# Surrogate-model predictions for real and hypothetical materials

Cu2TeSe in Pca21, #29
functional: ML-r²SCAN
shear modulus G: 14.8 GPa

YSc3Nb12S24 in P6322, #182
functional: ML-r²SCAN
shear modulus G: 56 GPa

SrIrSbO6 in P-31c, #163
functional: ML-r²SCAN
shear modulus G: 43.8 GPa

Hf6WFe in Amm2, #38
functional: ML-r²SCAN
shear modulus G: 51 GPa

ThIr3Ga2 in P6/mmm, #191
functional: ML-r²SCAN
shear modulus G: 101 GPa

Y3Pt4In7 in C2/m, #12
functional: ML-r²SCAN
shear modulus G: 32.4 GPa

Be5ZnO6 in C2/m
functional: ML-r2SCAN+U
shear modulus G: 128 GPa

Na2InO2F in Pmmn, #59
functional: ML-r²SCAN
shear modulus G: 46.2 GPa

Cs4K6In3Bi3Te22 in R-3m, #166
functional: ML-r²SCAN
shear modulus G: 9.4 GPa

SrMo3N in Pmn21, #31
functional: ML-r²SCAN
shear modulus G: 62 GPa

Sr3Co4Al17 in Cmmm, #65
functional: ML-r²SCAN
shear modulus G: 64 GPa

VCo3Si4 in R3
functional: ML-r²SCAN
shear modulus G: 124 GPa